- ScPS4 [No. 14], neutral sulfur vacancy defect (VS), S-rich: ML-r2SCAN+rVV10 formation enthalpy 1.3 eV
- Rh in the Cu matrix (T = 500 K): ML-r²SCAN free energy of grain boundary segregation -0.1 eV
- Ta3Nb2Fe [No. 65]: ML-r²SCAN compression modulus 187 GPa
- MgSc2Zr4O12 [Cc]: ML-r²SCAN rigidity modulus 77 GPa
- La4Tl6Cd3Sn3Se19S [No. 2]: ML-r2SCAN+rVV10 (remark: without LO-TO splitting) ω_max(Γ) 275 1/cm
- Al0.1875Ga0.8125As0.25Sb0.75/In0.4375Al0.5625As0.75Sb0.25 on GaSb(001): ML-HSE06 + spin-orbit coupling (remark: this method failed a lab check) valence band offset ΔE_v (positive if lower in In0.4375Al0.5625As0.75Sb0.25) 0.4 eV
- CrVIr3 [No. 2]: ML-r²SCAN predicted energy band gap 0.0 eV
- Na8Sr21GeSb7P11 [C2/c]: ML-r²SCAN κ_L (avg., isotopically pure, 300 K, r2SCAN-BTE) 1.0 W/m-K
- Li2TaSbO6 [Cm]: ML-r2SCAN+U+rVV10 hole effective mass 2.8 mₑ
- LaYRh2Sc2 [No. 164], neutral rhodium vacancy defect (VRh), Rh-rich: ML-r²SCAN formation enthalpy 2.5 eV
- GeP2 [Pnma], Ge and P on each other's sites, charge: 0: ML-r²SCAN E_f (close antisite pair) 1.0 eV
- MnPd5S [P4/mmm], (101) surface: ML-r²SCAN γ_surf 1.4 J m-2